Estimates, from a fitted model

# ML-estimated forbidden gap [eV]; ML-estimated volume per atom [Å³/atom]
LiEr0.4La0.6O2: 5.4, 13.1
Br3GdO9: 5.1, 15.2
As4Ca9S15: 2.6, 24
H8C16O3F3: 2.2, 10.3
BaLa0.01Ce0.99CuS3: 1.8, 24
K0.98Ag0.02CeCdTe3: 1.7, 36
MnCr(PO4)2 (Pmn21): 2.8, 11.3
Ag2Se4ZnZr: 1.6, 24
Co1.7Zn0.3SnO4: 2.7, 11.2
B3Ba4ClO8: 5.3, 16.6
In2S6SiSr: 3.0, 23
AsCoCsO4: 3.3, 17.6
Cu1.38Ag0.62ZnSnSe4: 1.0, 24
AgBiBr4I2Rb2 (No. 225): 2.1, 37
ErS6Ta2Tl (No. 2): 0.75, 22
Cs3N6O12Rh (No. 225): 2.3, 15.7
KPS4Zn: 3.6, 25
CeNaRhSe5: 0.67, 24
CeSe0.6O1.4 (No. 225): 2.1, 17.5
NiGe1.5C0.5S2N2: 2.1, 17.1
Ca1.94Eu0.06MgSb2: 1.1, 30
Ba2Cs2Fe2Sb2Te11: 0.45, 36
Ga4GeSe7 (No. 7): 2.5, 25
BeGeAs2: 1.4, 19.6